## Heusler HoCu2In(111) surface
ML-r2SCAN meta-GGA results
surface energy: 1.48 J/m2

## Gd5Se6S2(100) surface in P4332
ML-r2SCAN meta-GGA results
surface energy: 0.46 J/m2

## CaPdCd2 in Pnma, (101) surface
ML-r2SCAN meta-GGA results
surface energy: 0.80 J/m2

## Li2Ti3Ir2AgIn3(010) surface in Imm2
ML-r2SCAN meta-GGA results
surface energy: 1.49 J/m2

## ZrRu3C(310) surface in Pm-3m
ML-r2SCAN meta-GGA results
surface energy: 2.83 J/m2

## PbBi3Te2(10-11) surface in P-3m1
ML-r2SCAN+rVV10 results
surface energy: 0.41 J/m2

## PtPb7W8O32 in C2, (100) surface
ML-r2SCAN meta-GGA results
surface energy: 0.45 J/m2

## PbAg8Si3Se12(01-1) surface in P1
ML-r2SCAN meta-GGA results
surface energy: 0.23 J/m2